Learned estimates of DFT results for materials that may not exist:

| crystal | symmetry | case | functional | VBM depth below vacuum [eV] |
|---|---|---|---|---|
| MnNbF$_{6}$ | I4/mmm | (0 0 1) surface, from the bulk band edges | ML-r2SCAN+U | 5.3 |
| Th2Ga2H15C18Cl24F5 | P-1 | (010) surface, from the bulk band edges | ML-r2SCAN+rVV10 | 7.1 |